Surrogate-model predictions

When V$_8$N(110) [P4$_2$/mnm] grown on ZrTe(10$\bar{1}$0) [P$\bar{6}$m2] is calculated with ML-r2SCAN+rVV10, the separation work is 1.94 J/m². We ran ML-r2SCAN+rVV10 on Ra(110) [Im$\bar{3}$m] grown on Sn(110) [I4$_1$/amd] and found that its separation work is 1.55 J/m². We ran ML-r2SCAN+rVV10 on TmNiSb(110) [F$\bar{4}$3m] grown on GeTe(100) [Fm$\bar{3}$m] and found that its separation work is 1.41 J/m². We ran ML-r2SCAN+rVV10 on LaGa$_2$(0001) [P6/mmm] grown on TiTe$_2$(0001) [P$\bar{3}$m1] and found that its separation work is 1.74 J/m². We ran ML-r2SCAN+rVV10 on Ni(110) [Fm$\bar{3}$m] grown on WC(11$\bar{2}$0) [P$\bar{6}$m2] and found that its separation work is 4.08 J/m². We ran ML-r2SCAN+rVV10 on Fm-3m Ag(100) on P63/mmc WSe2(0001) (remark: this method failed a lab check: work of separation) and found that its separation work is 0.8 J/m². When PbTiO$_3$(100) [P4mm] grown on Si$_2$N$_2$O(100) [Cmc2$_1$] is calculated with ML-r2SCAN+rVV10, the separation work is 1.3 J/m². We ran ML-r2SCAN+rVV10 on ZrS$_2$(0001) [P$\bar{3}$m1] grown on PtF$_4$(110) [Fdd2] and found that its separation work is 0.23 J/m².